Estimates, from a fitted model

# ML-estimated band gap [eV]; ML-estimated enthalpy of formation ΔH_f [eV/atom]; ML-estimated thermal conductivity [W/(m K)]
La2Ce1.5Hf0.5O5Se2 | 1.8 -3.40 2.29
P42/mnm MgSb1.2Nb0.8O6 | 3.8 -2.38 10.0
NiC1.25Zr0.75S2N2 | 2.0 -0.45 4.36
Rb0.92K0.08CeTe2 | 2.0 -1.65 1.08
Ca4Si3Ni3Ge2N10 | 2.3 -0.96 5.4
RbDyCdSe3 | 2.5 -1.53 1.02
Fe1.9124Sn0.0876O3 | 2.2 -1.71 8.2
MnC2N2 | 4.4 0.06 4.06
Sm2S2O7 | 6.0 -2.67 2.71
Tb(AgTe)3 | 0.60 -0.64 0.423
Pb3SBrCl3 | 2.8 -1.01 0.405
ZnSe0.98O0.02 | 2.6 -0.86 8.6
Sc2(CN2)3 (scandium carbodiimide) | 3.9 -0.75 8.0
BeGeAg2Se4 | 2.0 -0.40 0.62
Cu2CsTeS6 | 1.8 -0.38 0.77
NaYbAs1.4Sb0.6S6 | 1.6 -0.86 0.94
ScK0.8Na0.2Se2 | 2.2 -1.81 2.15
GaLiRb2Cl6 | 5.6 -1.97 0.81
CuCo2RbS4 | 0.72 -0.67 1.93
Al0.91Ga0.09As0.559Sb0.441 | 1.6 -0.42 10.5
MnSnN1.8Ga0.2 | 1.3 -0.23 5.6
O0.15As0.85 | 1.2 -0.25 2.14
CrBa2O5 | 1.9 -2.68 1.72
Cd0.9Mg0.1Te | 1.7 -0.56 2.11
KH3S2 | 4.7 -0.58 2.19
RbVLi2S4 | 2.1 -1.25 1.47
YS3 | 2.3 -1.63 4.08
KTe0.01Br0.99 | 6.9 -2.03 3.17
MgW0.68Mo0.32O4 | 3.7 -2.55 2.96
Cu2TeS3 | 1.3 -0.19 1.80
SrPr2Te4 | 1.4 -1.75 1.04
Zn0.3Hg0.7S | 1.2 -0.45 0.99